Estimates, from a fitted model

# ML-estimated modulus of rigidity [gigapascals]; ML-estimated Debye temperature [kelvin]; ML-estimated elastic modulus [GPa]
Y1.85La0.15O3 is 64, 480, 170
Ti₂LaSe is 37.5, 260, 100
Y2V3Cu10 is 47.3, 310, 130
Zr₆AlGeIr₄ is 76, 290, 200
Zn₃Sn₀.₁₄₉₂Bi₀.₄₉₇₅Sb₁.₃₄₃₂Te₀.₀₁ is 17.3, 190, 47
cubic KB₅.₅Zr₀.₅ (Pm3̄m, No. 221) is 111, 800, 260
ZrMg is 31.6, 320, 80
Y3AlC is 65, 420, 160
GaLa₆NbO₁₃ is 54, 400, 150
Ni2Sn is 49.5, 310, 140
O₀.₉₉₄Sb₀.₁₅Ta₀.₈₅ is 92, 350, 230
Ti2SiS is 87, 600, 220
Cd₃Sb₁.₉₇Te₀.₀₃ is 12.9, 150, 35
V₀.₀₂Ta₀.₉₈C₀.₉₉ is 221, 600, 512
Nb₀.₅V₄.₅B₆ is 216, 950, 507
clinopyroxene CaFe(GeO₃)₂ is 48.6, 440, 120
TaNbCo₂O₈ is 93, 510, 240
Zr2RuO6 is 82, 530, 220
GeC is 164, 740, 370
BaFe₄Bi₁₀Si₂ is 24.5, 170, 64
H₆In₄N₃O is 18.2, 260, 46
Zn₂CoWO₆ is 62, 420, 170
Ge₂C is 104, 550, 240
Dy₂Ga₂O₇Sr is 77, 480, 200